Surrogate-model predictions

Fm-3m Ir(110) on Fm-3m SrSe(100); ML-estimated r2SCAN+rVV10 (remark: this method failed a lab check: work of separation); interfacial work of separation 1.6 J/m2
trirutile ZnSb2O6(100) grown on tetragonal PrOCl(001); ML-estimated r2SCAN+rVV10; interfacial work of separation 0.64 J/m2
cubic LuPd(110) grown on cubic CdTe(110); ML-estimated r2SCAN+rVV10 (remark: this method failed a lab check: work of separation); interfacial work of separation 1.47 J/m2
tetragonal YSi2(103) grown on trigonal MgO2H2(0001); ML-estimated r2SCAN+rVV10 (remark: this method failed a lab check: work of separation); interfacial work of separation 0.34 J/m2
NaCl-type InTe(100) grown on cubic YH2(110); ML-estimated r2SCAN+rVV10; interfacial work of separation 1.46 J/m2
B1 CdO(100) grown on orthorhombic Bi2GeO5(100); ML-estimated r2SCAN+rVV10; interfacial work of separation 1.34 J/m2
cubic Ta3Al2C(100) grown on body-centered cubic Li(100); ML-estimated r2SCAN+rVV10; interfacial work of separation 2.48 J/m2
tetragonal Sn(100) grown on cubic SrHg(111); ML-estimated r2SCAN+rVV10; interfacial work of separation 1.38 J/m2
cubic AlAs(110) grown on cubic Si(100); ML-estimated r2SCAN+rVV10; interfacial work of separation 1.86 J/m2
hexagonal Ti(0001) grown on hexagonal MoSe2(0001); ML-estimated r2SCAN+rVV10 (remark: this method failed a lab check: work of separation); interfacial work of separation 1.85 J/m2
face-centered cubic Ag(111) grown on tetragonal NiF2(100); ML-estimated r2SCAN+rVV10 (remark: this method failed a lab check: work of separation); interfacial work of separation 0.55 J/m2
cubic Li2AgSb(100) grown on orthorhombic BaCl2(100); ML-estimated r2SCAN+rVV10; interfacial work of separation 0.69 J/m2
α-W(111) grown on trigonal IrGe4(10-10); ML-estimated r2SCAN+rVV10; interfacial work of separation 3.82 J/m2
cubic Nb3Pt(100) grown on t-HfO2(100); ML-estimated r2SCAN+rVV10 (remark: this method failed a lab check: work of separation); interfacial work of separation 2.72 J/m2
cubic Laves phase YNi2(110) grown on body-centered cubic Mo(110); ML-estimated r2SCAN+rVV10; interfacial work of separation 4.26 J/m2
Ru(0001)/NaTaO3(010) (orthorhombic perovskite type); ML-estimated r2SCAN+rVV10 (remark: this method failed a lab check: a work of adhesion's change between two substrates); interfacial work of separation 0.94 J/m2
cubic Ti2C(100) grown on B2 YbIn(100); ML-estimated r2SCAN+rVV10; interfacial work of separation 2.41 J/m2
I4/mcm Ta5Si3(110) on I4/mcm Nb5Si3(110); ML-estimated r2SCAN+rVV10; interfacial work of separation 6.03 J/m2
Fd-3m PrMg2(110) on P63/mmc Tm(0001); ML-estimated r2SCAN+rVV10; interfacial work of separation 2.09 J/m2
Immm Ti3B4(001) on P-3m1 CaI2(0001); ML-estimated r2SCAN+rVV10 (remark: this method failed a lab check: work of separation); interfacial work of separation 0.3 J/m2
orthorhombic Ca3VN3(010) grown on trigonal CaMg2Bi2(10-11); ML-estimated r2SCAN+rVV10; interfacial work of separation 0.92 J/m2
monoclinic Ta2Se3(10-1) grown on cubic PdCu3(100); ML-estimated r2SCAN+rVV10; interfacial work of separation 1.36 J/m2
cubic CsPbF3(100) grown on orthorhombic FeSe2(001); ML-estimated r2SCAN+rVV10; interfacial work of separation 0.4 J/m2
Cmcm TaB(111) on I4/mmm Ca4Sb2O(001); ML-estimated r2SCAN+rVV10 (remark: this method failed a lab check: work of separation); interfacial work of separation 1.63 J/m2
monoclinic Ni3Sn4(100) grown on orthorhombic ZrSi(111); ML-estimated r2SCAN+rVV10; interfacial work of separation 3.05 J/m2
tetragonal TaO2(101) grown on cubic Laves phase ScNi2(111); ML-estimated r2SCAN+rVV10; interfacial work of separation 3.05 J/m2
tetragonal MoSi2(101) grown on ζ-Fe2N-type W2C(101); ML-estimated r2SCAN+rVV10; interfacial work of separation 4.05 J/m2
tetragonal SrNb4O6(001) grown on hexagonal NbAu2(11-20); ML-estimated r2SCAN+rVV10; interfacial work of separation 1.73 J/m2
P63/mmc Ru(10-10) on P4/nmm TaMoN(001); ML-estimated r2SCAN+rVV10; interfacial work of separation 2.9 J/m2
trigonal Te(10-10) grown on trigonal TiS2(0001); ML-estimated r2SCAN+rVV10; interfacial work of separation 0.32 J/m2
cubic Ge(110) grown on rhombohedral Bi2Te3(0001); ML-estimated r2SCAN+rVV10; interfacial work of separation 0.38 J/m2
cubic CdS(110) grown on rhombohedral BaNiF6(11-20); ML-estimated r2SCAN+rVV10; interfacial work of separation 0.42 J/m2